Surrogate-model predictions

- Cu3Al(100) [Pmmn]/titanium(III) oxide (0001) [R-3c] stack: ML-estimated r2SCAN+rVV10 W_sep 2.06 J/m2
- lutetium phosphate (110) [I41/amd]/aluminum nitride (10-10) [P63mc] stack: ML-estimated r2SCAN+rVV10 W_sep 1.27 J/m2
- SRO(010) [Pnma]/AlGaAs2(112) [P-4m2] [zincblende (110)] stack: ML-estimated r2SCAN+rVV10 (remark: this method failed a lab check: work of separation) W_sep 1.38 J/m2
- hafnium diboride (0001) [P6/mmm]/LaCd(100) [Pm-3m] stack: ML-estimated r2SCAN+rVV10 W_sep 3.93 J/m2
- IrGe(011) [Pnma]/Nb4N5(100) [I4/m] stack: ML-estimated r2SCAN+rVV10 W_sep 1.94 J/m2
- P6/mmm TiB2(10-12) on I4/mmm HfH2(101): ML-estimated r2SCAN+rVV10 W_sep 3.22 J/m2
- Zr3Te(100) [I-4]/indium bismuthide (001) [P4/nmm] stack: ML-estimated r2SCAN+rVV10 W_sep 1.94 J/m2
- tantalum digermanide (10-10) [P6222]/silica(01-11) [P3221] stack: ML-estimated r2SCAN+rVV10 (remark: this method failed a lab check: work of separation) W_sep 2.22 J/m2